ML estimates for known or invented materials

ML-r²SCAN+rVV10 predicts that a film of orthorhombic BaSiN<sub>2</sub>(010) on half-Heusler NbFeSb(110) (remark: this method failed a lab check) has a work of separation (WoS) of 0.75 J m⁻².
ML-r²SCAN+rVV10 predicts that a film of bcc Na(110) on cubic NbP(100), lattice match 2 (remark: this method failed a lab check) has a work of separation (WoS) of 0.94 J m⁻².
ML-r²SCAN+rVV10 gives P63/mmc PtSn(10-11) on P21/c ZnAs2(100) (remark: this method failed a lab check) a work of separation (WoS) of 1.45 J m⁻².
ML-r²SCAN+rVV10 predicts that a film of rock-salt MgO(100) on orthorhombic ZrSi(001) (remark: this method failed a lab check) has a work of separation (WoS) of 0.95 J m⁻².
ML-r²SCAN+rVV10 predicts that a film of cubic PbTe(100) on Sr<sub>2</sub>PtO<sub>4</sub>(001) (I4/mmm) (remark: this method failed a lab check) has a work of separation (WoS) of 0.57 J m⁻².
ML-r²SCAN+rVV10 gives a film of chalcopyrite CuAlTe<sub>2</sub>(110) on cubic PbS(110) (remark: this method failed a lab check) a work of separation (WoS) of 0.90 J m⁻².
ML-r²SCAN+rVV10 gives a film of cubic ScPd<sub>3</sub>(111) on α-CdP<sub>2</sub>(100) (remark: this method failed a lab check) a work of separation (WoS) of 1.87 J m⁻².
ML-r²SCAN+rVV10 predicts that a film of cubic Rb<sub>2</sub>S(111) on SiO<sub>2</sub>(101) (P4<sub>1</sub>2<sub>1</sub>2) (remark: this method failed a lab check) has a work of separation (WoS) of 0.89 J m⁻².
ML-r²SCAN+rVV10 gives a film of Heusler Co<sub>2</sub>FeGa(110) on hexagonal LiO(11-20) (remark: this method failed a lab check) a work of separation (WoS) of 3.48 J m⁻².
ML-r²SCAN+rVV10 gives a film of trigonal CaMg<sub>2</sub>Bi<sub>2</sub>(0001) on orthorhombic ZrGeTe<sub>4</sub>(010) (remark: this method failed a lab check) a work of separation (WoS) of 0.41 J m⁻².
ML-r²SCAN+rVV10 gives P-3m1 Ta2C(10-10) on P4/nbm BaAl2Te4(100) (remark: this method failed a lab check) a work of separation (WoS) of 1.91 J m⁻².
ML-r²SCAN+rVV10 predicts that P-6m2 WN(0001) on P63mc ZnO(11-20) (remark: this method failed a lab check) has a work of separation (WoS) of 3.18 J m⁻².
ML-r²SCAN+rVV10 gives a film of bcc Li(110) on trigonal Sm<sub>2</sub>O<sub>2</sub>S(01-11) (remark: this method failed a lab check) a work of separation (WoS) of 0.85 J m⁻².
ML-r²SCAN+rVV10 predicts that a film of cubic YH<sub>2</sub>(111) on cubic Pd<sub>3</sub>Sn(111) (remark: this method failed a lab check) has a work of separation (WoS) of 2.17 J m⁻².
ML-r²SCAN+rVV10 predicts that a film of B<sub>27</sub>-TiB(101) on cubic C(111) (remark: this method failed a lab check) has a work of separation (WoS) of 6.29 J m⁻².
ML-r²SCAN+rVV10 predicts that a film of trigonal La<sub>2</sub>O<sub>3</sub>(0001) on cubic Si(111), lattice match 4 (remark: this method failed a lab check) has a work of separation (WoS) of 1.64 J m⁻².
ML-r²SCAN+rVV10 predicts that a film of δ-NbN(100) on orthorhombic NiSi(001) (remark: this method failed a lab check) has a work of separation (WoS) of 2.20 J m⁻².
ML-r²SCAN+rVV10 predicts that P-3m1 Ta2C(0001) on Im-3m W(110) (remark: this method failed a lab check) has a work of separation (WoS) of 6.23 J m⁻².
ML-r²SCAN+rVV10 predicts that a film of cubic ThN(100) on antiperovskite Ti<sub>3</sub>AlN(110) (remark: this method failed a lab check) has a work of separation (WoS) of 3.04 J m⁻².
ML-r²SCAN+rVV10 gives a film of monoclinic ZrS<sub>3</sub>(001) on hexagonal Sr<sub>3</sub>GaN<sub>3</sub>(0001) (remark: this method failed a lab check) a work of separation (WoS) of 0.55 J m⁻².
ML-r²SCAN+rVV10 gives P63mc AlN(10-10) on Pnma Sr3SiO(100) (remark: this method failed a lab check) a work of separation (WoS) of 1.27 J m⁻².
ML-r²SCAN+rVV10 gives P4/mmm TiAlN2(001) [rock salt (100)] on Cc Ga2Se3(010) (remark: this method failed a lab check) a work of separation (WoS) of 1.25 J m⁻².
ML-r²SCAN+rVV10 gives a film of cubic InP(110) on olivine-type Ca<sub>2</sub>GeO<sub>4</sub>(010) (remark: this method failed a lab check) a work of separation (WoS) of 0.93 J m⁻².
ML-r²SCAN+rVV10 gives a film of hexagonal CdS(10-10) on cubic BP(110) (remark: this method failed a lab check) a work of separation (WoS) of 0.80 J m⁻².